Estimates, from a fitted model

# ML-estimated formation enthalpy per atom [eV/atom]; ML-estimated bulk modulus [gigapascals]; ML-estimated volume per atom V₀ [Å³]
Al2ZnNi3O7: -2.20 206 9.53
Ti3GaCl15: -1.64 10.2 27.9
AgFS3: -0.41 17.1 20.3
TlAsS: -0.23 22.5 25.6
NiBr4: -0.41 16.2 27.1
BaSeF6: -2.68 32.6 15.57
Fe0.04Cu0.96O: -0.81 127 10.53
FeHO: -1.02 85 8.75